Properties predicted by machine learning

[ML-r2SCAN meta-GGA] Ti7In7Ga2Cu7S24 (#2): bulk modulus B = 43 GPa
[ML-r2SCAN meta-GGA] Sr2La2MgZr3O12 (#1): isotopically pure average lattice thermal conductivity at room temperature (r2SCAN, BTE) = 2.6 W/(m K)
[ML-HSE06+SOC] interface of In0.4375Ga0.5625As0.625P0.375 with AlAs1−xPx (x = 0.3125) (substrate: In0.375Al0.625As(001)) (remark: this method failed a lab check): CBM of AlAs0.6875P0.3125 relative to In0.4375Ga0.5625As0.625P0.375 = 0.2 eV
[ML-r2SCAN+D3] amorphous Se0.31As0.29Ge0.21S0.19 (remark: a learned potential made the glass): predicted bandgap without tail states = 1.7 eV
[ML-r2SCAN meta-GGA] LaRuGa2 (#160): formation energy from the elements = -0.6 eV per atom
[ML-r2SCAN meta-GGA] Nb4Ir5Sn5 (#82): electron band mass = 0.8 m0
[ML-r2SCAN meta-GGA] Ba3Er4Fe4CO13 (#2): static dielectric constant κ = 20
[ML-r2SCAN meta-GGA] W4Cu5Pt3 (P2), neutral Cu vacancy, Cu-rich: defect formation enthalpy ΔHf = 1.3 eV
[ML-r2SCAN meta-GGA] Zn5AuGa2 (#55): ωp = 8.3 eV
[ML-r2SCAN+rVV10 with HSE06 band edges] BiNbO4(010)/Th2N2Te(103) heterostructure: VBM of BiNbO4 relative to Th2N2Te = -2.7 eV
[ML-r2SCAN meta-GGA] Sr4Al3GaAs3P3 (#63): rigidity modulus = 36 GPa
[ML-r2SCAN meta-GGA] CsLuGe2O6 (C2/c): effective mass of holes = 5 m0
[ML-HSE06 hybrid DFT] amorphous Te0.73Al0.16Sr0.11O1.81 (remark: a learned potential made the glass): predicted band gap including tail states = 3.6 eV
[ML-r2SCAN meta-GGA] MoAu5P4 (#2), (11-1) surface plane: vacuum work function = 5.1 eV
[ML-r2SCAN meta-GGA] Hf2Cr4Zn3C3 (#15): formation energy from the elements = -0.3 eV per atom
[ML-r2SCAN+rVV10] Fm-3m GeTe(110) on Fd-3m C(100) (remark: this method failed a lab check): W_sep = 2.5 J/m^2
[ML-r2SCAN meta-GGA] CoPdPt (#160), (11-20) surface plane: surface energy σ = 1.8 J/m^2
[ML-r2SCAN meta-GGA] HfTaSi (#189), (10-10) surface plane: surface energy σ = 2.6 J/m^2
[ML-r2SCAN with HSE06 band edges] Sc3InPb2O8 (P21), interstitial Pb, in the growth that favours it most (remark: further charges may be stable): E_form (EF at midgap) = 3.6 eV
[ML-HSE06+SOC] interface of In0.0625Al0.4375Ga0.5As with ZnxCd1−xS (x = 0.5) (substrate: Si(001)) (remark: this method failed a lab check): CBM of Zn0.5Cd0.5S relative to In0.0625Al0.4375Ga0.5As = -0.5 eV
[ML-r2SCAN+rVV10] Mg3ZnSe4 (#121), temperature: 300: isotopically pure average lattice thermal conductivity at room temperature (r2SCAN, BTE) = 15 W/(m K)
[ML-r2SCAN meta-GGA] YTi2Ga2 (#129), (110) surface plane: surface energy σ = 1.6 J/m^2
[ML-DFT (PBEsol)] Li2CuAl (P4/mmm): rigidity modulus = 33 GPa
[ML-r2SCAN+rVV10] amorphous Ga34Se66 (remark: a learned potential made the glass): density (d) = 4.6 g/cc
[ML-r2SCAN+rVV10] Al(N2H5)2(SO4)2 (#2): bulk modulus B = 43 GPa
[ML-HSE06+SOC] InAs0.1875P0.8125/In0.5625Ga0.4375As0.3125P0.6875 on In0.4375Al0.5625As(001) (remark: this method failed a lab check): CBM of In0.5625Ga0.4375As0.3125P0.6875 relative to InAs0.1875P0.8125 = 0.1 eV
[ML-r2SCAN meta-GGA] MnPdPt2 (P4/mmm): ωp = 6.0 eV
[ML-r2SCAN with HSE06's shift] amorphous Se0.4Ge0.33Sb0.16Ga0.11 (remark: a learned potential made the glass; this method failed a lab check): predicted Tauc optical gap = 0.6 eV
[ML-HSE06 hybrid DFT] KLuBeF6 (#11): static dielectric constant κ = 7
[ML-r2SCAN meta-GGA] BeGa2GeN4 (#31): bulk modulus B = 200 GPa
[ML-r2SCAN meta-GGA] ReO3 on 6H-SiC(000-1): interface energy per unit area = -3.1 J/m^2
[ML-DD-r2SCANH with spin-orbit coupling] Cs5Ag3(P2S6)2 (#15): predicted band gap = 4.2 eV